Estimates, from a fitted model

# ML-estimated energy gap [electron volts]; ML-estimated static relative permittivity; ML-estimated melting temperature T_m [K]; ML-estimated thermal conductivity [W/mK]; ML-estimated formation enthalpy [eV/at.]
PbSe6C2 [Cmce] 2.0 11.0 580 1.3 0.21
WZnSrNiO6 [Fm-3m] 3.0 17.4 1800 2.2 -2.24
La7S6Br9 3.7 13.5 1400 1.1 -2.46
Cu0.96AlSe1.75S0.25 2.7 8.4 1400 1.9 -0.82
InBaTe3O8 3.8 15.9 1200 1.2 -1.66
Na2Nb4S4O19 3.5 18.5 1100 1.9 -2.13
ZrGaCuS4 1.3 19.9 1300 1.5 -1.18
RbSn0.2Ge0.8Br3 2.4 15.4 630 0.41 -1.25
KPbBr3 [P32] 2.9 17.8 660 0.35 -1.38
V2KF7 3.8 6.8 1200 2.8 -3.24
Cu1.8Ni0.2O 2.4 7.8 1400 3.7 -0.65
TlAg0.98Cu0.02VO4F 2.3 12.8 960 0.9 -1.57
Bi2InYS4Br4 1.8 28.4 920 0.56 -1.04
K2BaP2O7 7.0 8.2 1300 1.3 -2.85
Nb2AgPSe10 1.3 11.4 960 1.1 -0.49
Al0.0036Sn0.0054Si0.046Ge0.945 0.73 16.1 950 11 -0.01
AgBiTe2Se6 0.9 31.8 690 0.48 -0.12
NdIO 4.5 12.2 1700 2.9 -2.98
Al0.1Ga1.9O3 5.1 11.2 1900 8 -2.32
Lu0.27Nd0.73VO4 3.5 11.6 2000 6.0 -3.15
CaMo0.99W0.01O4 4.5 10.3 1800 3.7 -2.68
Na2PtBr0.6I5.4O18 2.5 9.4 680 1.0 -0.55
FeGdTe3 0.15 22.4 1300 1.0 -0.85
Sc0.99Eu0.01PO4 7.1 10.2 1800 11 -3.29
NaSbP2O0.12S5.88 2.5 13.5 740 1.0 -0.54
Al0.98Cd0.01Sb0.99Te0.02 1.7 12.0 1200 21 -0.25
Cs2BaSnSe4 2.6 9.3 1200 0.58 -1.39
Ta4S8.1Te0.9Br8 1.6 9.4 860 1.3 -0.90
SnGaZn4S7 2.8 9.8 1400 2.2 -0.86
Al0.4Ga0.6F3 9.1 5.7 1200 7.2 -3.38
Li7As3 1.2 13.1 1300 3.4 -0.74
InCl2 [R-3m] 3.9 10.0 550 1.4 -1.20